Predictions of a model fitted to DFT for materials that may not exist:

Task: estimate the ML-r²SCAN with HSE06 band edges result for an Ag_P center in BaP₁₀ (space group Cmc2₁, orthorhombic) (under the most favorable growth conditions for the defect) (remark: further charges may be stable).
Answer: formation energy with the Fermi level at midgap 1.56 eV

Task: estimate the ML-r²SCAN with HSE06 band edges result for an Ac_Hg center in mercury selenogallate (space group I4̄, tetragonal) (under the most favorable growth conditions for the defect) (remark: further charges may be stable).
Answer: formation energy with the Fermi level at midgap 1.22 eV

Task: estimate the ML-r²SCAN+rVV10 with HSE06 band edges result for an Oᵢ center in O₅Sb₂Te (space group Aem2, orthorhombic) (under the most favorable growth conditions for the defect) (remark: further charges may be stable).
Answer: formation energy with the Fermi level at midgap 1.03 eV

Task: estimate the ML-r²SCAN+rVV10 with HSE06 band edges result for a Se_As center in AlAsMgSe (space group R3m, rhombohedral) (under the most favorable growth conditions for the defect) (remark: further charges may be stable).
Answer: formation energy with the Fermi level at midgap 0.13 eV

Q: What does ML-r²SCAN with HSE06 band edges give for a Ga_Zn center in AlCuSe₄Zn₂ (space group I4̄2m, tetragonal) (under the most favorable growth conditions for the defect) (remark: further charges may be stable)?
A: The formation energy with the Fermi level at midgap is 0.36 eV.

Q: What does ML-r²SCAN+rVV10 with HSE06 band edges give for an As_Se center in CsSe₃Te (space group P2₁/c, monoclinic) (under the most favorable growth conditions for the defect) (remark: further charges may be stable)?
A: The formation energy with the Fermi level at midgap is 0.44 eV.

Task: estimate the ML-r²SCAN with HSE06 band edges result for a Cl_O center in Ca₂O₃Zn (space group Cmc2₁, orthorhombic) (under the most favorable growth conditions for the defect) (remark: further charges may be stable).
Answer: formation energy with the Fermi level at midgap 0.29 eV

Task: estimate the ML-r²SCAN with HSE06 band edges result for Si on Na's site in Na2SiSe3 (space group Cc) (in the growth that favours it most) (remark: further charges may be stable).
Answer: formation energy with the Fermi level at midgap 1.87 eV

Q: What does ML-r²SCAN with HSE06 band edges give for a Sc_Ti center in titania (space group Pbca, orthorhombic) (under the most favorable growth conditions for the defect) (remark: further charges may be stable)?
A: The formation energy with the Fermi level at midgap is 0.61 eV.

Task: estimate the ML model of the study of a defect (r²SCAN+rVV10, against HSE06's band edges) result for a Hᵢ center in barium monotelluride (space group Fm3̄m, cubic) (remark: further charges may be stable).
Answer: formation energy of the defect with the Fermi level at mid-gap, under growth conditions that favour it 1.96 eV

Q: What does ML-r²SCAN+rVV10 with HSE06 band edges give for Cl on O's site in Sb2OS2 (space group P-1) (in the growth that favours it most) (remark: further charges may be stable)?
A: The formation energy with the Fermi level at midgap is 0.87 eV.

Q: What does ML-r²SCAN with HSE06 band edges give for a Mg_Ga center in gallia (space group C2/m, monoclinic) (under the most favorable growth conditions for the defect) (remark: further charges may be stable)?
A: The formation energy with the Fermi level at midgap is 1.07 eV.